According to ML-r2SCAN+rVV10 with HSE06 band edges, Pt3Sn(111) on top of Ga2O3(01−12) (corundum structure) has a Schottky barrier to the conduction band of 1.66 eV.

At the ML-r2SCAN+rVV10 with HSE06 band edges level, In(101) on top of Mg-ended KMgF3(001) (cubic perovskite structure) shows a Schottky barrier to the conduction band of 4.23 eV.

At the ML-r2SCAN+rVV10 with HSE06 band edges level, Y(0001) on top of YTaO4(−111) (M′-fergusonite structure) shows a Schottky barrier to the conduction band of 1.06 eV.

According to ML-r2SCAN+rVV10 with HSE06 band edges, Au(111) on top of BP(110) (zinc blende structure) has a Schottky barrier to the conduction band of 1.25 eV.

At the ML-r2SCAN+rVV10 with HSE06 band edges level, Pb(001) on top of NaF(110) (rock salt structure) shows a Schottky barrier to the conduction band of 3.68 eV.

According to ML-r2SCAN+rVV10 with HSE06 band edges, Pd(111) on top of CaWO4(001) (scheelite structure) has a Schottky barrier to the conduction band of 1.77 eV.

At the ML-r2SCAN+rVV10 with HSE06 band edges level, Ag(111) on top of ScPO4(100) (zircon structure) shows a Schottky barrier to the conduction band of 1.95 eV.

According to ML-r2SCAN+rVV10 with HSE06 band edges, Bi(0001) on top of LiYF4(101) (scheelite structure) has a Schottky barrier to the conduction band of 4.20 eV.

According to ML-r2SCAN+rVV10 with HSE06 band edges, Rh(001) on top of La-ended La2SiO5(010) (X1 oxyorthosilicate structure) has a Schottky barrier to the conduction band of 2.87 eV.

At the ML-r2SCAN+rVV10 with HSE06 band edges level, Pt(001) on top of Y2O3(110) (bixbyite structure) shows a Schottky barrier to the conduction band of 2.96 eV.

At the ML-r2SCAN+rVV10 with HSE06 band edges level, CoAl(110) on LaAlO3(10−10) (rhombohedral perovskite structure) shows a Schottky barrier to the conduction band of 1.88 eV.

At the ML-r2SCAN+rVV10 with HSE06 band edges level, Sr(001) on top of KCl(110) (rock salt structure) shows a Schottky barrier to the conduction band of 0.85 eV.

According to ML-r2SCAN+rVV10 with HSE06 band edges, CuPd(110) on KBr(110) (rock salt structure) has a Schottky barrier to the conduction band of 2.36 eV.

According to ML-r2SCAN+rVV10 with HSE06 band edges, Ni(001) on top of MgTiO3(10−14) (ilmenite structure) has a Schottky barrier to the conduction band of 1.23 eV.

According to ML-r2SCAN+rVV10 with HSE06 band edges, Nb(110) on C(110) (diamond structure) has a Schottky barrier to the conduction band of 4.21 eV.

At the ML-r2SCAN+rVV10 with HSE06 band edges level, Re(0001) on SiO2(111) (α-cristobalite structure) shows a Schottky barrier to the conduction band of 4.54 eV.

According to ML-r2SCAN+rVV10 with HSE06 band edges, Cr(110) on top of SrO(001) (rock salt structure) has a Schottky barrier to the conduction band of 1.60 eV.

According to ML-r2SCAN+rVV10 with HSE06 band edges, Pt(111) on KCl(001) (rock salt structure) has a Schottky barrier to the conduction band of 3.73 eV.

According to ML-r2SCAN+rVV10 with HSE06 band edges, Cu(001) on top of Hf-ended SrHfO3(101) (orthorhombic perovskite structure) has a Schottky barrier to the conduction band of 2.47 eV.

At the ML-r2SCAN+rVV10 with HSE06 band edges level, Al3Sc(111) on Na2O(111) (antifluorite structure) shows a Schottky barrier to the conduction band of 1.98 eV.

At the ML-r2SCAN+rVV10 with HSE06 band edges level, Pd(001) on CaO(110) (rock salt structure) shows a Schottky barrier to the conduction band of 2.76 eV.

At the ML-r2SCAN+rVV10 with HSE06 band edges level, Re(0001) on top of WO3(−101) (monoclinic tungsten trioxide structure) shows a Schottky barrier to the conduction band of 0.04 eV.

According to ML-r2SCAN+rVV10 with HSE06 band edges, Cu3Au(111) on top of CaTiO3(001) (orthorhombic perovskite structure) has a Schottky barrier to the conduction band of 0.36 eV.

At the ML-r2SCAN+rVV10 with HSE06 band edges level, Pt(001) on top of CuAlO2(01−12) (delafossite structure) shows a Schottky barrier to the conduction band of 2.23 eV.

According to ML-r2SCAN+rVV10 with HSE06 band edges, Cu3Au(111) on BaO(001) (rock salt structure) has a Schottky barrier to the conduction band of 1.80 eV.

At the ML-r2SCAN+rVV10 with HSE06 band edges level, Cu(111) on top of TeO2(101) (paratellurite structure) shows a Schottky barrier to the conduction band of 1.52 eV.

At the ML-r2SCAN+rVV10 with HSE06 band edges level, Al(001) on top of BaF2(110) (fluorite structure) shows a Schottky barrier to the conduction band of 2.78 eV.

At the ML-r2SCAN+rVV10 with HSE06 band edges level, Mo(110) on Ta2O5(111) (B-type pentoxide structure) shows a Schottky barrier to the conduction band of 0.82 eV.

At the ML-r2SCAN+rVV10 with HSE06 band edges level, Zn(0001) on top of Mg-ended KMgF3(001) (cubic perovskite structure) shows a Schottky barrier to the conduction band of 4.55 eV.

At the ML-r2SCAN+rVV10 with HSE06 band edges level, In(101) on La2SiO5(100) (X1 oxyorthosilicate structure) shows a Schottky barrier to the conduction band of 2.25 eV.

According to ML-r2SCAN+rVV10 with HSE06 band edges, Rh(111) on top of SnO2(110) (rutile structure) has a Schottky barrier to the conduction band of 0.17 eV.

At the ML-r2SCAN+rVV10 with HSE06 band edges level, CuPd(110) on CaZrO3(001) (orthorhombic perovskite structure) shows a Schottky barrier to the conduction band of 2.34 eV.